ML-hybrid DFT (HSE06) predicts that Na2SrCa3C9 (Pmmm) has an estimated energy gap of 1.71 eV. ML-DFT (r2SCAN) predicts that trigonal Ti14Ga14Fe7NiRh2 (No. 156) has a bulk elastic modulus of 142 GPa.